# A fitted model's guesses for known or invented materials

We ran ML-r²SCAN on the InAlAs₂(001)/AuPb₂ interface and found that its energy per unit interface area is 0.6 J/m2.
When β-PbF₂(110) deposited on trigonal HfS₂(0001), lattice match 2 is calculated with ML-r2SCAN+rVV10 (remark: this method failed a lab check), the separation work is 0.3 J/m2.